# Predictions of a model fitted to DFT

According to ML-DFT-r2SCAN, the magnesium zirconium sulfide MgZrS$_3$ (space group Pnma) has a conduction-band effective mass of 1.0 m0.
At the ML-r2SCAN+rVV10 level, La$_2$ICl$_5$ (space group Cm) shows a conduction-band effective mass of 22 m0.
At the ML-DFT-r2SCAN level, the magnesium zinc nickel oxide Mg$_4$ZnNiO$_6$ (space group C2/m) shows a conduction-band effective mass of 3 m0.
According to ML-r2SCAN+rVV10, the potassium gadolinium niobium chloride KGdNb$_6$Cl$_{18}$ (space group R3) has a conduction-band effective mass of 17 m0.
According to ML-r2SCAN+rVV10, Li2Po (space group Fm-3m) has a conduction-band effective mass of 0.24 m0.
According to ML-r2SCAN+rVV10, Ba4OS3 (space group Pmm2) has a conduction-band effective mass of 0.5 m0.
According to ML-DFT-r2SCAN, Rb$_5$Sb$_5$I$_2$Br$_3$F$_{15}$ (space group P3m1) has a conduction-band effective mass of 0.9 m0.
According to ML-DFT-r2SCAN, SrGeF$_6$ (strontium hexafluorogermanate) (space group R$\bar{3}$) has a conduction-band effective mass of 0.6 m0.